{"formula": "gadolinium magnesium bismuth nitride Gd4Mg9BiN3", "sg": "Cm", "case": "(1 1 -3) surface", "xc": "ML-r2SCAN+rVV10", "work function [eV]": 3.5}
{"formula": "(2 1 1) intermetallic CrGa surface", "sg": "Pm-3m", "xc": "ML-r2SCAN+rVV10", "work function [eV]": 4.4}
{"formula": "(1 3 0) intermetallic YRh2Ga3 surface", "sg": "Cmcm", "xc": "ML-r²SCAN", "work function [eV]": 4.0}
{"formula": "(10-12) intermetallic LaCo5 surface", "sg": "P6/mmm", "xc": "ML-GGA-PBEsol", "work function [eV]": 3.7}
{"formula": "yttrium platinum antimonide YPt7Sb2", "sg": "I4/mmm", "case": "(1 1 6) surface", "xc": "ML-r²SCAN", "work function [eV]": 4.7}
{"formula": "Zr2FeH5", "sg": "P4/ncc", "case": "(001) surface", "xc": "ML-r²SCAN", "work function [eV]": 3.7}
{"formula": "Fe4Rh", "sg": "I4/m", "case": "(310) surface", "xc": "ML-r²SCAN", "work function [eV]": 4.7}
{"formula": "nickel indium antimonide Ni5InSb", "sg": "Cm", "case": "(1 0 1) surface", "xc": "ML-r²SCAN", "work function [eV]": 4.6}